Surrogate-model predictions for materials that may not exist

Crystal & Symmetry & Case & Method & Remark & Result \\
\hline
Ni5Ga2Al & Cmmm & (021) surface & ML-DFT (r2SCAN) & - & vacuum work function 4.60 eV \\
crystalline Ti on HfSiO4 & - & - & ML-DFT (r2SCAN) & a learned potential made the glass & work of separation with slabs frozen at the interface geometry 3.61 J/m2 \\
Cu(111) [Fm-3m]/Ba2ZrO4(001) [I4/mmm] junction & - & - & ML-r2SCAN+rVV10 & this method failed a lab check & work of separation (WoS) 0.84 J/m2 \\
SiO3 & #74 & - & ML-DFT (r2SCAN) & without LO-TO splitting & highest Γ-point phonon frequency 1314 cm⁻¹ \\
C11H16Cl2HgN4 & #2 & - & ML-r2SCAN+rVV10 & - & conduction-band effective mass 3.7 m_0 \\
Zr(0001)–HfSe2 monolayer interface & - & - & ML-r2SCAN+rVV10 with HSE06 band edges & this method failed a lab check & n-SBH 0.23 eV \\
Ge3NF3 & #221 & - & ML-r2SCAN+U & - & modulus of rigidity (G) 42.1 GPa \\
HTeO3 & #33 & - & ML-DFT (r2SCAN) & - & formation energy -0.95 eV per atom \\
Al4Be3In & #186 & - & ML-DFT (r2SCAN) & - & formation energy 0.15 eV per atom \\
LaAgSb2(001) & #129 & - & ML-r2SCAN+rVV10 & - & vacuum work function 4.80 eV \\
Tl3TaS2 & #160 & neutral Tl vacancy, Tl-rich & ML-DFT (r2SCAN) & - & formation enthalpy 0.34 eV \\
PuNi(11-2) & #11 & - & ML-RPBE & - & E_ads of COOH (RPBE) -1.41 eV \\
Y3PO7 & #2 & - & ML-DFT (r2SCAN) & - & modulus of rigidity (G) 68 GPa \\
TiCuSc2 & #63 & - & ML-DFT (r2SCAN) & - & modulus of rigidity (G) 36.7 GPa \\
AgZnGaTe3 & Cm & Cr on Ga's site & ML-r2SCAN+rVV10 with HSE06 band edges & further charges may be stable & (0/+1) CTL above the VBM 0.01 eV \\
LaY3Ga8Ir6Pt2 & #8 & - & ML-DFT (r2SCAN) & - & estimated band-gap energy 0.00 eV \\